# Values estimated by a neural network for real and hypothetical materials

ML-r2SCAN+rVV10 with HSE06 band edges run on K3As4 (No. 43), carbon dopant on an arsenic site, at the defect's most favorable μ limit (remark: further charges may be stable) finished: energy of defect formation with the Fermi level at the gap centre = 3.08 eV
ML-r2SCAN with HSE06 band edges run on Y5Si3 on β-Ga2O3(100) (remark: this method failed a lab check) finished: n-SBH = 0.06 eV
ML-r2SCAN run on TiMoCuN (Pmm2) finished: r2SCAN plasma frequency = 3.22 eV
ML-r2SCAN run on Fe55Ti17P28 glass (remark: a learned potential made the glass; the modulus is about 15% above a fully relaxed glass's) finished: Young's modulus = 152 GPa
ML-PBEsol run on Ti4AuC3 (No. 194) finished: intrinsic resistivity at 300 K = 36.2 uOhm cm
ML-r2SCAN run on Ir6Sn5Si (P-62m) finished: intrinsic resistivity at 300 K = 13.5 uOhm cm
ML-r2SCAN run on Cr2MoAl(331) surface (No. 225) finished: specific surface energy = 2.52 J/m2
ML-HSE06 run on Y7CrNb24O72 (No. 1) finished: estimated energy gap = 3.72 eV